Values estimated by a neural network for materials that may not exist:

1. BaNdInO$_{4}$ in P2$_{1}$/c: ML-DD-r2SCANH (remark: 4f levels left out) excess of the least direct gap over the band gap by DD-r2SCANH 0.041 eV